| formula | symmetry | case | theory | remark | result |
|---|---|---|---|---|---|
| Cs6Pa6PoO20 | P2/m | (100) surface | ML-r²SCAN+rVV10 | - | ionisation energy 3.0 eV |
| SrZr0.25Sn0.75O3/SrHfO3 interface on BaZr0.25Ti0.75O3(001) | - | - | an ML model of a dielectric-dependent hybrid + spin-orbit coupling | this method failed a lab check | VBM of SrZr0.25Sn0.75O3 relative to SrHfO3 -0.1 eV |
| Sr2BeZrS5 | Cmc21 | - | ML-DFT-r2SCAN | - | hole effective mass 1.1 m_0 |
| TiTe/H-terminated diamond(110) metal-semiconductor junction | - | - | ML-DFT-r2SCAN | - | γ_int -0.4 J/m² |